tungsten(VI) oxide (P31m, No. 157), Ni incorporated on the W sublattice (Ni_W) by ML-hybrid DFT (HSE06) (remark: further charges may be stable) => (+1/0) level relative to the valence band maximum 0.88 eV